Formula & Space group & Functional & J_s [T] \\
\hline
ordered Ti₀.₇₅Hf₀.₂₅Fe & P4/mmm, tetragonal & ML-DFT-r2SCAN & 0.012 \\
copper nickel silicide (Cu₂NiSi) & F4̄3m, cubic & ML-DFT-r2SCAN & 0.054 \\
Mn15Ni16Pd & Fm-3m & ML-DFT-r2SCAN & 2.093 \\
Fe6RuPd5 & Immm & ML-DFT-r2SCAN & 1.540 \\